Neither calculated nor measured, every value below is a machine-learned model's estimate of what the named method would find. Some random noise has been added.

If you need the neutral-state binding energy for an interstitial F atom next to P occupying one O site in monoclinic ZrO2, surrogate HSE06 gives 2.1 eV.
Using surrogate HSE06, we find that the neutral binding energy (referenced to the two isolated neutral defects, positive if pairing is favoured) for substitutional Zr on the W site next to the Mn-on-W substitution in monolayer WS2 is 1.0 eV.
When F at an interstitial site adjacent to one Fe atom in place of a host Ce atom in fluorite CeO2 is treated with surrogate HSE06, the binding energy (energy released when two neutral defects form a neutral pair) is 1.1 eV.
Evaluating the neutral binding energy (referenced to the two isolated neutral defects, positive if pairing is favoured) for the C_O substitutional defect and Bi occupying one O site in adjacent positions in the MgO (Fm-3m) lattice with surrogate HSE06 gives about 2.5 eV.
If you need the binding energy (neutral pair relative to its separate neutral parts, positive if bound) for one vanadium atom in place of a host Y atom paired with an extra Hf atom between lattice sites at nearest-neighbour distance in bixbyite Y2O3, surrogate HSE06 gives 2.8 eV.
The entry for one Bi atom in place of a host O atom directly beside a single Au interstitial in anatase TiO2 records the surrogate HSE06 neutral-pair binding energy (positive when the pair is more stable than its separate neutral parts) as 1.5 eV.
Surrogate HSE06 | the Sb_Hf substitutional defect and an interstitial N atom in adjacent positions in the HfZrO4 lattice | neutral-state binding energy | 4.2 eV
As for the In-on-Al substitution paired with the Mn-on-Al substitution at nearest-neighbour distance in AlN, the pair binding strength (energy by which the neutral pair lies below its separate neutral constituents) with surrogate HSE06 comes out at 0.4 eV.
The surrogate HSE06 result for the defect-pair binding energy (all species neutral, positive for attraction) of the Si-on-Ce substitution in the first coordination shell of F at a site normally held by O in fluorite CeO2 is 1.33 eV.
For interstitial Pt in the first coordination shell of the Pd_i defect in fluorite CaF2 (remark: all defects neutral), the defect-pair binding energy expected from surrogate HSE06 is 2.1 eV.
We report the surrogate HSE06 neutral-pair binding energy for the F_i defect with interstitial Li as its nearest neighbour in anatase TiO2 as 2.55 eV.
Turning to As occupying one Ti site paired with Fe substituting for Ti at nearest-neighbour distance in anatase TiO2, the surrogate HSE06 neutral-state binding energy amounts to 3.2 eV.
